Machine-learning estimates, not calculations

Compound & Method & Remark & Result \\
\hline
cubic TiIr$_3$(110) on a full-Heusler Co$_2$FeAl(100) substrate & ML-predicted r²SCAN+rVV10 & - & work of separation (WoS) 4.85 J m-2 \\
orthorhombic V$_6$Si$_5$(110) on an orthorhombic K$_2$SO$_4$(001) substrate & ML-predicted r²SCAN+rVV10 & this method failed a lab check: work of separation & work of separation (WoS) 0.23 J m-2 \\
monoclinic ZrTe$_3$(001) on a ferroelectric orthorhombic HfO$_2$(110) substrate & ML-predicted r²SCAN+rVV10 & this method failed a lab check: work of separation & work of separation (WoS) 0.62 J m-2 \\
Be(0001) on Sn-ended CaSnO3(010) (orthorhombic perovskite structure) & ML-predicted r²SCAN+rVV10 & this method failed a lab check: a work of adhesion's change between two substrates & interfacial cleavage energy 2.35 J m-2 \\
film of Au(111) on zinc blende-structured BN(110) & ML-predicted r²SCAN+rVV10 & this method failed its lab check & interfacial cleavage energy 0.73 J m-2 \\
face-centered cubic Pt(100) on a rhombohedral Ni$_3$C(10$\bar{1}$4) substrate & ML-predicted r²SCAN+rVV10 & - & work of separation (WoS) 4.39 J m-2 \\
FeB-type ZrGe(110) on a tetragonal Ta$_3$B$_2$(110) substrate & ML-predicted r²SCAN+rVV10 & - & work of separation (WoS) 3.64 J m-2 \\
CrB-type NiB(111) on a tetragonal VNi$_3$(112) substrate & ML-predicted r²SCAN+rVV10 & - & work of separation (WoS) 4.52 J m-2 \\